Surrogate-model predictions

Cmcm TaB(111) on I4/mmm SrGa4(103) by ML-estimated r2SCAN+rVV10 -> ideal work of separation 2.6 J m-2
YGe3(010) [Cmcm]/PaIr3(100) [Pm-3m] by ML-estimated r2SCAN+rVV10 -> ideal work of separation 5.2 J m-2
RuAl(111) [Pm-3m]/InSe(0001) [P63/mmc] by ML-estimated r2SCAN+rVV10 (remark: this method failed a lab check: work of separation) -> ideal work of separation 1.9 J m-2
GaGeTe(0001) [R-3m]/Ba2ZnBi2(110) [Ibam] by ML-estimated r2SCAN+rVV10 -> ideal work of separation 0.4 J m-2